Estimates from a network trained on simulations for possibly hypothetical materials (not first-principles results)

Q: What does ML-r²SCAN+rVV10 with HSE06 band edges give for magnesium germanium nitride (100) contacted by tantalum hemicarbide (0001) (remark: this method failed a lab check)?
A: The barrier height Φ<sub>Bn</sub> is 1.40 eV.

Task: estimate the ML-HSE06+SOC result for the germanium/Zn<sub>0.5</sub>Mg<sub>0.5</sub>S<sub>0.5</sub>Se<sub>0.5</sub> heterojunction, pseudomorphic on Si<sub>0.93</sub>Ge<sub>0.07</sub>(110) (remark: this method failed a lab check).
Answer: valence band offset of Ge with respect to Zn<sub>0.5</sub>Mg<sub>0.5</sub>S<sub>0.5</sub>Se<sub>0.5</sub> 2.32 eV